Machine-learning estimates (not calculations)

ML-HSE06 + SOC predicts that the junction between In0.6875Al0.0625Ga0.25As and Hg0.375Zn0.1875Cd0.3125Mg0.125Se on InP(001) (remark: this method failed a lab check) has a conduction band offset of Hg0.375Zn0.1875Cd0.3125Mg0.125Se with respect to In0.6875Al0.0625Ga0.25As of -0.19 eV.
ML-r2SCAN+rVV10 gives the (01-18) surface of Rb3TlBr4 (R-3m, No. 166) an E_vac − E_VBM of 5.61 eV.
ML-PBEsol + SOC predicts that Ti2Co (I4/mcm) has an intrinsic resistivity at 300 K of 98 uOhm cm.
ML-r2SCANh predicts that Bi3TaO7 (P-1, No. 2) (remark: without LO-TO splitting) has a top zone-centre optical mode of 838 1/cm.
ML-r²SCAN gives a single aluminum impurity atom in Nb (Im-3m, No. 229) an enthalpy of dissolution of the solute from its elemental form of -0.75 eV.
an ML model of the study of a defect (r2SCAN, against HSE06's band edges, with one trapped carrier's self-interaction removed) predicts that a P atom occupying a Si lattice site in ordered Ge0.5Si0.5O2 (P3_121, No. 152) (remark: further charges may be stable) has a defect formation energy E_f (E_F at midgap, most favorable chemical potentials) of -0.41 eV.
ML-r²SCAN predicts that Rb2BaSn2UO9 (P-3c1, No. 165) (temperature: 300) has a mean κ_lat at 300 K with no phonon–isotope scattering (r2SCAN phonon BTE) of 4.9 W/mK.
ML-r2SCAN+rVV10 gives the (1-10) surface of Zn2Ge3O8 (P-3, No. 147) an E_vac − E_VBM of 7.39 eV.
an ML model of a learned potential gives glassy Te-Se (31 at.% Se, balance Te) a mass density ρ_m of 5.45 g/cc.
ML-r²SCAN predicts that the (010) surface of SrGe7N10 (Pc) has a surface energy of 1.62 J/m^2.
ML-r2SCAN+rVV10 predicts that BL As2Te2S (remark: this method failed a lab check) has a separation energy per unit area of 0.326 J/m^2.
ML-r²SCAN gives amorphous Co56Zr12Ta32 (remark: a learned potential made the glass) a material density of 11.85 g/cc.
ML-r2SCAN on a learned potential's paths predicts that S(i) migration in Sc6CaS4 (Cmcm, No. 63) (path: the easiest) has a diffusion barrier of 1.58 eV.
ML-HSE06 + SOC predicts that the junction between InAlP (In content 93.75%) and In0.25Ga0.75As0.75Sb0.25 on InP(001) (remark: this method failed a lab check) has a valence band offset of In0.9375Al0.0625P with respect to In0.25Ga0.75As0.75Sb0.25 of -0.72 eV.
ML-HSE06 predicts that CuFe2Si2O7F2 (Pnma, No. 62) has a high-frequency dielectric constant of 3.30.
ML-r²SCAN gives a neutral Pt vacancy in TbPt2V (Pnma) (Pt-rich) a defect formation energy of 2.71 eV.